Surrogate-model predictions

Sb on interstitial sites, q = 0 in Si (diamond-cubic) was studied in ML-r2SCAN, where its migration barrier equals 0.83 eV.
Within ML-estimated r2SCAN, Au atom at an interstitial site, q = -1 in CdTe in F-43m (zinc-blende) is found to have a migration barrier of 0.76 eV.
Vacancy-mediated As diffusion in TiO2 in I41/amd (anatase, on O's site, paired with a vacancy of O, charge -1) was studied in ML-r2SCAN, where its activation energy for migration equals 2.84 eV.
Interstitial Bi diffusion in GeO2 in P3121 (α-quartz, charge +5) was studied in ML-estimated HSE06, where its long-range migration barrier equals 1.41 eV.
Within ML-predicted HSE06, vacancy-assisted Ca on Si sites (with V_Si), q = +2 in SiC (4H) is found to have a hopping barrier for long-range diffusion of 5.32 eV.
Migration of interstitial Zn in Si3N4 in P63/m (β-phase, charge +1) was studied in ML-estimated r2SCAN, where its diffusion barrier equals 0.11 eV.
Sn on the N site paired with a N vacancy in ZrN in Fm-3m (rock-salt) was studied in estimated r2SCAN, where its activation energy for migration equals 4.02 eV.
Within surrogate r2SCAN, tungsten migration by the interstitial mechanism in InGaZnO4 in P2/m (ordered crystalline, charge +1) is found to have a migration barrier of 0.94 eV.
B migration by the interstitial mechanism in HfO2 in Pca21 (polar orthorhombic, charge +1) was studied in ML-predicted HSE06, where its activation energy for migration equals 1.25 eV.
Within estimated r2SCAN, migration of interstitial Ru in Ge in Fd-3m (diamond-cubic, charge +3) is found to have a hopping barrier for long-range diffusion of 0.96 eV.
Within ML-r2SCAN, S(i), q = -2 in wurtzite ZnO is found to have a kinetic barrier to long-range diffusion of 1 eV.
Within ML-predicted r2SCAN, C_i, q = +4 in Al2O3 (θ-phase) is found to have a migration barrier of 1.57 eV.
Interstitial Ge atoms carrying total charge -2 in WS2 (bulk 2H) was studied in ML-HSE06, where its diffusion barrier equals 1.11 eV.
The Ru interstitial carrying total charge 0 in ZnS (zinc-blende) was studied in ML-HSE06, where its activation energy for migration equals 1.03 eV.
Within surrogate HSE06, the interstitial Mo atom in the +3 charge state in Ga2O3 (β-phase) is found to have a migration barrier of 1.47 eV.
Within estimated HSE06, Co_int, q = +1 in LaAlO3 (rhombohedral) is found to have a diffusion barrier of 2.2 eV.